At the ML-r2SCAN+rVV10 level, monolayer InSe contacted by PdBi2 shows an unrelaxed work of adhesion of 0.33 J m⁻². According to ML-r2SCAN+rVV10 with HSE06 band edges, Ama2 Sr2SnS4(010) on R-3m Ba3P2O8(0001) has a barrier height for holes going from Sr2SnS4 to Ba3P2O8 of 1.35 eV. At the ML-r2SCAN+rVV10 with HSE06 band edges level, the tetragonal Ga2AsP (100) [zincblende (110)]/tetragonal Bi2O2Se (101) heterointerface, coincidence cell 3 shows a barrier height for holes going from Ga2AsP to Bi2O2Se of 0.62 eV. At the ML-r2SCAN+rVV10 level, a (11-2) slab of Ca2CuZn3 in Cm, No. 8 shows a surface formation energy of 0.98 J m⁻². According to ML-r2SCAN+rVV10, TiO2 (112) [I41/amd] on a tetragonal AlGaAs2 (100) [zincblende (110)] substrate (remark: this method failed a lab check) has a work of separation W_sep of 0.92 J m⁻². According to ML-DFT-r2SCAN, Mg4MnTaN6 in C2/m, No. 12 has a plasma frequency of 2.05 eV. According to ML-DFT-r2SCAN, Li3Zr12BeN16 in Pm-3m has an elastic shear modulus of 165 GPa. At the ML-DFT-r2SCAN level, Al with F in solid solution (700 K) shows a grain-boundary segregation free energy ΔG_seg of -0.74 eV.